Neural-network predictions for known or invented materials (not calculations)

compound, functional, remark, result
a-Y₂O₃/Ge stack, ML-r²SCAN with hybrid band edges, a learned potential made the glass; this method failed a lab check, conduction band offset (Y₂O₃ relative to Ge) 2.40 eV
a-Y₀.₈Ni₀.₂O₁.₄/GaN stack, ML-r²SCAN with hybrid band edges, a learned potential made the glass; this method failed a lab check, conduction band offset (Y₀.₈Ni₀.₂O₁.₄ relative to GaN) 1.30 eV
a-TiO₂/4H-SiC stack, ML-r²SCAN with hybrid band edges, a learned potential made the glass; this method failed a lab check, conduction band offset (TiO₂ relative to 4H-SiC) -0.44 eV
a-Nd₀.₆Si₀.₄O₁.₇/Si stack, ML-r²SCAN with hybrid band edges, a learned potential made the glass; this method failed a lab check; 4f levels left out, conduction band offset (Nd₀.₆Si₀.₄O₁.₇ relative to Si) 2.24 eV
a-B₂Ti₂O₇/GaSb stack, ML-r²SCAN with hybrid band edges, a learned potential made the glass; this method failed a lab check, conduction band offset (B₂Ti₂O₇ relative to GaSb) 1.26 eV
a-Al₀.₆Si₀.₄O₀.₃₈N₀.₈₈/GaP stack, ML-r²SCAN with hybrid band edges, a learned potential made the glass; this method failed a lab check, conduction band offset (Al₀.₆Si₀.₄O₀.₃₈N₀.₈₈ relative to GaP) 1.52 eV
amorphous Ca0.6Ge0.4O1.2N0.13 on 4H-SiC, ML-r²SCAN with hybrid band edges, a learned potential made the glass; this method failed a lab check, conduction band offset (Ca₀.₆Ge₀.₄O₁.₂N₀.₁₃ relative to 4H-SiC) -0.26 eV
a-AlO₁.₀₉N₀.₂₇/monolayer MoS₂ stack, ML-r²SCAN with hybrid band edges, a learned potential made the glass; this method failed a lab check, conduction band offset (Al₁O₁.₀₉N₀.₂₇ relative to MoS₂) 2.02 eV
a-P₀.₇Mg₀.₃O₂.₀₅/4H-SiC stack, ML-r²SCAN with hybrid band edges, a learned potential made the glass; this method failed a lab check, conduction band offset (P₀.₇Mg₀.₃O₂.₀₅ relative to 4H-SiC) 4.05 eV
a-B₀.₈Nb₀.₂O₁.₇/Ge stack, ML-r²SCAN with hybrid band edges, a learned potential made the glass; this method failed a lab check, conduction band offset (B₀.₈Nb₀.₂O₁.₇ relative to Ge) 2.29 eV
a-Y₀.₇Zr₀.₃O₁.₆₅/InP stack, ML-r²SCAN with hybrid band edges, a learned potential made the glass; this method failed a lab check, conduction band offset (Y₀.₇Zr₀.₃O₁.₆₅ relative to InP) 2.43 eV
a-Tb₂O₃/GaSb stack, ML-r²SCAN with hybrid band edges, a learned potential made the glass; this method failed a lab check; 4f levels left out, conduction band offset (Tb₂O₃ relative to GaSb) 1.90 eV
a-Pr₀.₈Si₀.₂O₁.₆/GaN stack, ML-r²SCAN with hybrid band edges, a learned potential made the glass; this method failed a lab check; 4f levels left out, conduction band offset (Pr₀.₈Si₀.₂O₁.₆ relative to GaN) 1.99 eV
a-Ca₀.₇Al₀.₃O₁.₁₅/GaN stack, ML-r²SCAN with hybrid band edges, a learned potential made the glass; this method failed a lab check, conduction band offset (Ca₀.₇Al₀.₃O₁.₁₅ relative to GaN) 1.54 eV
amorphous Al0.7P0.3O1.8 on InAs, ML-r²SCAN with hybrid band edges, a learned potential made the glass; this method failed a lab check, conduction band offset (Al₀.₇P₀.₃O₁.₈ relative to InAs) 4.60 eV
amorphous Nb0.6Y0.4O1.8N0.2 on Ge, ML-r²SCAN with hybrid band edges, a learned potential made the glass; this method failed a lab check, conduction band offset (Nb₀.₆Y₀.₄O₁.₈N₀.₂ relative to Ge) 1.35 eV
a-LaScO₃/4H-SiC stack, ML-r²SCAN with hybrid band edges, a learned potential made the glass; this method failed a lab check, conduction band offset (LaScO₃ relative to 4H-SiC) 0.32 eV
a-Hf₀.₆Mg₀.₄O₁.₆/SiGe stack, ML-r²SCAN with hybrid band edges, a learned potential made the glass; this method failed a lab check, conduction band offset (Hf₀.₆Mg₀.₄O₁.₆ relative to SiGe) 2.22 eV
a-Y₀.₈Ti₀.₂O₁.₆/Ga₂AsSb stack, ML-r²SCAN with hybrid band edges, a learned potential made the glass; this method failed a lab check, conduction band offset (Y₀.₈Ti₀.₂O₁.₆ relative to Ga₂AsSb) 2.22 eV
a-Ca₂Ho₂O₅/4H-SiC stack, ML-r²SCAN with hybrid band edges, a learned potential made the glass; this method failed a lab check; 4f levels left out, conduction band offset (Ca₂Ho₂O₅ relative to 4H-SiC) -0.41 eV
a-HfO₁.₄₅N₀.₃₆/monolayer WS₂ stack, ML-r²SCAN with hybrid band edges, a learned potential made the glass; this method failed a lab check, conduction band offset (Hf₁O₁.₄₅N₀.₃₆ relative to WS₂) 1.69 eV
a-Ca₀.₈Ga₀.₂O₁.₁/Si stack, ML-r²SCAN with hybrid band edges, a learned potential made the glass; this method failed a lab check, conduction band offset (Ca₀.₈Ga₀.₂O₁.₁ relative to Si) 1.01 eV
a-Dy₀.₅Zr₀.₅O₁.₅N₀.₁₇/GaN stack, ML-r²SCAN with hybrid band edges, a learned potential made the glass; this method failed a lab check; 4f levels left out, conduction band offset (Dy₀.₅Zr₀.₅O₁.₅N₀.₁₇ relative to GaN) 1.32 eV
amorphous Al0.8In0.2O1.5 on monolayer WSe2, ML-r²SCAN with hybrid band edges, a learned potential made the glass; this method failed a lab check, conduction band offset (Al₀.₈In₀.₂O₁.₅ relative to WSe₂) 0.16 eV
a-Zn₀.₉Zr₀.₁S₁.₁/4H-SiC stack, ML-r²SCAN with hybrid band edges, a learned potential made the glass; this method failed a lab check, conduction band offset (Zn₀.₉Zr₀.₁S₁.₁ relative to 4H-SiC) 0.40 eV
a-BeHfS₃/monolayer WSe₂ stack, ML-r²SCAN with hybrid band edges, a learned potential made the glass; this method failed a lab check, conduction band offset (BeHfS₃ relative to WSe₂) 0.69 eV
amorphous Ti1O1.45N0.36 on Ge, ML-r²SCAN with hybrid band edges, a learned potential made the glass; this method failed a lab check, conduction band offset (Ti₁O₁.₄₅N₀.₃₆ relative to Ge) 0.79 eV
amorphous Zr0.8Mg0.2O1.54N0.17 on GaN, ML-r²SCAN with hybrid band edges, a learned potential made the glass; this method failed a lab check, conduction band offset (Zr₀.₈Mg₀.₂O₁.₅₄N₀.₁₇ relative to GaN) 1.19 eV
amorphous Hf0.6Mg0.4O1.6 on 4H-SiC, ML-r²SCAN with hybrid band edges, a learned potential made the glass; this method failed a lab check, conduction band offset (Hf₀.₆Mg₀.₄O₁.₆ relative to 4H-SiC) 0.81 eV
a-Al₀.₉Ta₀.₁O₁.₁₆N₀.₂₉/GaN stack, ML-r²SCAN with hybrid band edges, a learned potential made the glass; this method failed a lab check, conduction band offset (Al₀.₉Ta₀.₁O₁.₁₆N₀.₂₉ relative to GaN) 2.13 eV
amorphous La0.7Sc0.3O1.5 on 4H-SiC, ML-r²SCAN with hybrid band edges, a learned potential made the glass; this method failed a lab check, conduction band offset (La₀.₇Sc₀.₃O₁.₅ relative to 4H-SiC) 0.25 eV
a-Zn₀.₆In₀.₄O₁.₂/GaN stack, ML-r²SCAN with hybrid band edges, a learned potential made the glass; this method failed a lab check, conduction band offset (Zn₀.₆In₀.₄O₁.₂ relative to GaN) -1.49 eV